Surrogate-model predictions

ML-estimated r2SCAN+rVV10 predicts that Ti<sub>3</sub>AlC<sub>2</sub>(0001) [P6<sub>3</sub>/mmc] grown on CoGa(110) [Pm-3m] has a separation work of 4.36 J/m².